A fitted model's guesses for known or invented materials (not first-principles results).

With ML-DFT (r2SCAN), we obtain for Mg2PaN3 [C2/m] an elastic tensor component C11 of 263 GPa. Calculations on ScCuY4 [F-43m, cubic] with ML-DFT (r2SCAN) yield an elastic tensor component C11 of 80 GPa. With ML-DFT (r2SCAN), we obtain for RhNiFeCr [Pmmm, orthorhombic] an elastic tensor component C11 of 268 GPa. With ML-DFT (r2SCAN), we obtain for Pb2Rh8GaMg6 [P-3, trigonal] an elastic tensor component C11 of 231 GPa. With ML-DFT (r2SCAN), we obtain for ZnMnY2C [P4/mmm, tetragonal] an elastic tensor component C11 of 197 GPa. Calculations on Mg4NiPd2 [R-3m] with ML-DFT (r2SCAN) yield an elastic tensor component C11 of 125 GPa. Calculations on Sc2ZnFe3Co18 [C2/m] with ML-DFT (r2SCAN) yield an elastic tensor component C11 of 270 GPa. With ML-r²SCAN+rVV10, we obtain for ThMgBeSnO5 [Pbam] an elastic tensor component C11 of 225 GPa. Calculations on Al4ZnSr3O10 [Pca2_1, orthorhombic] with ML-DFT (r2SCAN) yield an elastic tensor component C11 of 162 GPa. With ML-DFT (r2SCAN), we obtain for SrHfB2O6 [R-3, rhombohedral] an elastic tensor component C11 of 251 GPa. With ML-DFT (r2SCAN), we obtain for Ni2AuPtHf2Sc2 [P-4m2, tetragonal] an elastic tensor component C11 of 198 GPa. Calculations on Zn4Au4Ag3 [P-1, triclinic] with ML-DFT (r2SCAN) yield an elastic tensor component C11 of 164 GPa. Calculations on Sc2FeMg9 [R-3m] with ML-DFT (r2SCAN) yield an elastic tensor component C11 of 86 GPa. With ML-DFT (r2SCAN), we obtain for Ni7Ga2Zn3Ti2Zr2 [I4mm, tetragonal] an elastic tensor component C11 of 242 GPa. Calculations on Al3PdPr [P3m1, trigonal] with ML-DFT (r2SCAN) yield an elastic tensor component C11 of 153 GPa. Calculations on Pb4Pd6Tc [P-6m2, hexagonal] with ML-DFT (r2SCAN) yield an elastic tensor component C11 of 150 GPa.